Estimates from a network trained on simulations for known or invented materials (not first-principles results):

When beryllium scandium selenide (BeSc₂Se₄) [Fd3̄m] is calculated with ML-r²SCAN, the high-frequency dielectric constant is 7.90.
When NaHoP₂O₇ [P2₁/c] is calculated with ML-PBEsol+U, the high-frequency dielectric constant is 2.63.
When YZrNO₆ [Pna2₁] is calculated with ML-HSE, the high-frequency dielectric constant is 3.62.
We ran ML-HSE on nickel indium oxide (Ni₁₁In₁₄O₃₂) [C2] and found that its high-frequency dielectric constant is 4.31.
When strontium aluminum titanium sulfide (Sr₂AlTiS₅) [Cmc2₁] is calculated with ML-r2SCAN and r2SCAN+rVV10, the high-frequency dielectric constant is 5.48.
We ran ML-HSE on zinc iron tin fluoride (ZnFeSnF₆) [C2] and found that its high-frequency dielectric constant is 2.65.
When lanthanum oxyfluoride (LaOF) [P4/nmm] is calculated with ML-r²SCAN, the high-frequency dielectric constant is 3.42.
We ran ML-r²SCAN on nickel platinum oxide (NiPt₃O₆) [Pbam] and found that its high-frequency dielectric constant is 11.5.
When Sr₆Nb₂Co₂GeO₁₆ [Aea2] is calculated with ML-HSE06, on the structure from r2SCAN+U, the ε_∞ (HSE06) is 4.54.
When NaReSiO6 [R-3] is calculated with ML-r²SCAN, the high-frequency dielectric constant is 3.62.
We ran ML-r2SCAN and HSE06 on Sr₂LaMoO₅N [Cmc2₁] and found that its high-frequency dielectric constant is 3.57.
When zinc beryllium selenide (ZnBe₄Se₅) [P1] is calculated with ML-HSE, the high-frequency dielectric constant is 5.68.
We ran ML-r²SCAN on Na2BaH4 [I4/mmm] and found that its high-frequency dielectric constant is 3.19.
We ran ML-r²SCAN on SrFeSbO₅ [C2/c] and found that its electronic dielectric permittivity ε_el (r2SCAN meta-GGA) is 4.01.
When calcium scandium rhodium oxide (CaSc₂RhO₆) [P2₁/c] is calculated with ML-PBEsol+U, the high-frequency dielectric constant is 7.78.
We ran ML-r²SCAN on C32H24N2O2 [Pmmn] and found that its electronic dielectric permittivity ε_el (r2SCAN meta-GGA) is 3.44.